Output of a DFT surrogate for possibly hypothetical materials.

Task: estimate the ML-r2SCAN result for Cs3ScO(CO3)(O2)2 (Cm, monoclinic).
Answer: maximum e33 over all directions 0.17 C/m²